These calculated values have been blurred a little, so none is exact

We ran approximate HSE06 on the N_i-C_i complex in 4H-silicon carbide and found that its transition level below conduction band (+1/-1) is 1.17 eV.